According to ML-r2SCAN, a Cr$_3$Si/diamond (111) stack has an interfacial energy σ of 4.04 J m⁻².